According to ML-r²SCAN+rVV10, amorphous Bi44Cr36Ti13Al7 oxide (remark: a learned potential made the glass) has an elastic modulus of 55 GPa.

At the ML-r²SCAN+rVV10 level, a-Si₀.₆₅₉N₀.₃₄₁:H (12 at.% H, 2.427 g/cm3) (remark: a learned potential made the glass) shows an elastic modulus of 136 GPa.

According to ML-r²SCAN+rVV10, a-GeTe₂S₂ (remark: a learned potential made the glass) has an elastic modulus of 17 GPa.

At the ML-r²SCAN+rVV10 level, amorphous Si44Fe29Ca27 oxide (remark: a learned potential made the glass) shows an elastic modulus of 71 GPa.

At the ML-r²SCAN+rVV10 level, a-IGO (Ga:In = 51:49) (remark: a learned potential made the glass) shows an elastic modulus of 113 GPa.

According to ML-r²SCAN+rVV10, amorphous silicon magnesium aluminum oxide (Si₀.₇₄Mg₀.₁₉Al₀.₀₇O₁.₇₇₅) (remark: a learned potential made the glass) has an elastic modulus of 76 GPa.

At the ML-r²SCAN+rVV10 level, amorphous Zn51As37Ba12 oxide (remark: a learned potential made the glass) shows an elastic modulus of 63 GPa.

According to ML-r²SCAN+rVV10, amorphous Ge75Al25 oxide (remark: a learned potential made the glass) has an elastic modulus of 59 GPa.

At the ML-r²SCAN+rVV10 level, a-SiBON (29.5 at.% Si, 5.6 at.% B, 59.7 at.% O and 5.2 at.% N) (remark: a learned potential made the glass) shows an elastic modulus of 67 GPa.

According to ML-r²SCAN+rVV10, a-AlHfON (32.5 at.% Al, 9.2 at.% Hf, 40.8 at.% O and 17.5 at.% N) (remark: a learned potential made the glass) has an elastic modulus of 174 GPa.

According to ML-r²SCAN+rVV10, a-Se-In-Ge (14 at.% In and 11 at.% Ge, balance Se) (remark: a learned potential made the glass) has an elastic modulus of 19 GPa.

According to ML-r²SCAN+rVV10, amorphous Al75P18La7 oxide (remark: a learned potential made the glass) has an elastic modulus of 114 GPa.

At the ML-r²SCAN+rVV10 level, a-SiAlCaON (28.1 at.% Si, 6.8 at.% Al, 5.2 at.% Ca, 35.9 at.% O and 23.9 at.% N) (remark: a learned potential made the glass) shows an elastic modulus of 133 GPa.

At the ML-r²SCAN+rVV10 level, amorphous As7Sb6Te87 (remark: a learned potential made the glass) shows an elastic modulus of 19 GPa.

According to ML-r²SCAN+rVV10, amorphous La39N45H16 at 1.947 g/cm³ (remark: a learned potential made the glass) has an elastic modulus of 62 GPa.

According to ML-r2SCAN, amorphous W-Ta-Pt alloy (44 at.% Ta and 9 at.% Pt, balance W) (remark: a learned potential made the glass; the modulus is about 15% above a fully relaxed glass's) has an elastic modulus of 184 GPa.